Estimates from a network trained on simulations (not calculations).

We ran ML-r²SCAN and HSE06 on orthorhombic LaCrO3 in Pnma and found that its electronic contribution to the dielectric constant is 4.9.
We ran ML-r²SCAN+U and HSE06 on monoclinic Mn3CdB4SO13 in C2 and found that its electronic contribution to the dielectric constant is 3.2.
We ran ML-DFT-r2SCAN on CaSiTeO6 in P-31c and found that its electronic contribution to the dielectric constant is 3.2.
When Mg3MnO4 in Pmn21 is calculated with ML-DFT-HSE06, the electronic contribution to the dielectric constant is 3.0.
When KV(HAsO3)2 in Cmc21 is calculated with ML-DFT-HSE06, the electronic contribution to the dielectric constant is 3.1.
We ran ML-r²SCAN and r²SCAN+rVV10 on orthorhombic Be5ZnSe6 in Ama2 and found that its electronic contribution to the dielectric constant is 5.7.
We ran ML-DFT-r2SCAN on orthorhombic RaAg2HfO4 in I222 and found that its electronic dielectric permittivity ε_el (r2SCAN meta-GGA) is 4.4.
We ran ML-r²SCAN+U and HSE06 on monoclinic Mg2SZrO6 in P21/c and found that its electronic contribution to the dielectric constant is 3.7.